Estimated by a model fitted to DFT

ML-r2SCAN+rVV10 predicts that a trigonal Ta2N(0001)/tetragonal MgSb2O6(101) junction (remark: this method failed a lab check: work of separation) has a work of separation of 4.1 J/m².
ML-r2SCAN+rVV10 gives Pm-3m MgAu(100) on R-3m MgCN2(01-12) (remark: this method failed a lab check: work of separation) a work of separation of 0.9 J/m².
ML-r2SCAN+rVV10 gives the Be(0001)/rock salt-type CaO(110) interface (remark: this method failed a lab check: a work of adhesion's change between two substrates) a work of separation of 1.8 J/m².
ML-r2SCAN+rVV10 gives a rhombohedral AgInO2(01-12)/cubic BP(100) junction a work of separation of 2.7 J/m².
ML-r2SCAN+rVV10 gives a cubic MgPd(111)/cubic NaI(100) junction (remark: this method failed a lab check: work of separation) a work of separation of 0.6 J/m².
ML-r2SCAN+rVV10 predicts that a tetragonal Ga2Te5(121)/tetragonal Tb2O2Te(103) junction has a work of separation of 0.6 J/m².
ML-r2SCAN+rVV10 gives a cubic Ta3Al2C(110)/tetragonal CuInSe2(110) junction (remark: this method failed a lab check: work of separation) a work of separation of 2.2 J/m².
ML-r2SCAN+rVV10 predicts that a hexagonal NbN(10-10)/orthorhombic AuSn4(001) junction has a work of separation of 0.9 J/m².
ML-r2SCAN+rVV10 predicts that a hexagonal Ti(10-11)/cubic SrTiO3(110) junction (remark: this method failed a lab check: work of separation) has a work of separation of 2.9 J/m².
ML-r2SCAN+rVV10 predicts that P63/mmc Zr(10-10) on Immm V3B4(001) has a work of separation of 4.6 J/m².
ML-r2SCAN+rVV10 predicts that a tetragonal Mo5Ge3(101)/rhombohedral B13C2(0001) junction has a work of separation of 3.9 J/m².
ML-r2SCAN+rVV10 gives a cubic HfC(100)/tetragonal V5Si3(110) junction a work of separation of 3.9 J/m².
ML-r2SCAN+rVV10 predicts that a tetragonal Bi2MgO6(100)/SiO2(001) [P41212] junction has a work of separation of 2.3 J/m².
ML-r2SCAN+rVV10 predicts that a cubic YN(100)/cubic PbSe(100) junction has a work of separation of 0.6 J/m².
ML-r2SCAN+rVV10 gives I4/mcm CuAl2(101) on Fm-3m CaF2(111) (remark: this method failed a lab check: work of separation) a work of separation of 0.4 J/m².
ML-r2SCAN+rVV10 gives a tetragonal Ag2BaGeS4(001)/cubic ZnSe(110) junction a work of separation of 0.3 J/m².
ML-r2SCAN+rVV10 predicts that a cubic RhSi(110)/cubic Nb(110) junction has a work of separation of 4.1 J/m².
ML-r2SCAN+rVV10 predicts that a monoclinic Pd5B2(100)/cubic SiGe(110) junction (remark: this method failed a lab check: work of separation) has a work of separation of 2.8 J/m².
ML-r2SCAN+rVV10 gives a tetragonal VNi3(001)/cubic Co2FeSi(100) junction a work of separation of 5.2 J/m².
ML-r2SCAN+rVV10 predicts that an orthorhombic Si2N2O(110)/orthorhombic YAlO3(100) junction has a work of separation of 1.9 J/m².
ML-r2SCAN+rVV10 gives R-3m Bi(0001) on Fd-3m YRh2(100) a work of separation of 2 J/m².
ML-r2SCAN+rVV10 predicts that a rhombohedral Ba2BiSbO6(11-20)/SiC(110) [F-43m] junction has a work of separation of 2.1 J/m².
ML-r2SCAN+rVV10 gives a rhombohedral MoS2(0001)/InSe(0001) [P-6m2] junction a work of separation of 0.3 J/m².
ML-r2SCAN+rVV10 gives a cubic HfRu(110)/cubic CuS2(110) junction a work of separation of 3.6 J/m².
ML-r2SCAN+rVV10 gives a hexagonal Re(10-10)/orthorhombic Ta3S2(010) junction a work of separation of 2 J/m².
ML-r2SCAN+rVV10 gives P6/mmm LaCu2(10-11) on Fm-3m NbC(100) a work of separation of 2.1 J/m².
ML-r2SCAN+rVV10 gives Pnma Ni2Si(001) on I4/mmm Ba2ZrS4(001) (remark: this method failed a lab check: work of separation) a work of separation of 1.4 J/m².
ML-r2SCAN+rVV10 gives Aea2 Si2CN4(100) on F-43m TiCoSb(110) a work of separation of 1.6 J/m².
ML-r2SCAN+rVV10 predicts that a hexagonal C(0001)/hexagonal TaB2(10-11) junction has a work of separation of 0.3 J/m².
ML-r2SCAN+rVV10 gives a tetragonal LaOF(100)/cubic KMgF3(100) junction a work of separation of 1.2 J/m².
ML-r2SCAN+rVV10 gives a cubic V(100)/tetragonal TlInSe2(211) junction (remark: this method failed a lab check: work of separation) a work of separation of 2.7 J/m².
ML-r2SCAN+rVV10 predicts that a cubic LaSn3(110)/cubic Pb(111) junction has a work of separation of 1.1 J/m².